Estimated by a model fitted to DFT

* boron nitride (F-43m, cubic), Li–P defect pair (LiB–PB): estimated HSE06 binding energy ((Li_B–P_B)⁰ from Li_B²⁻ + P_B²⁺, positive = bound) 2.98 eV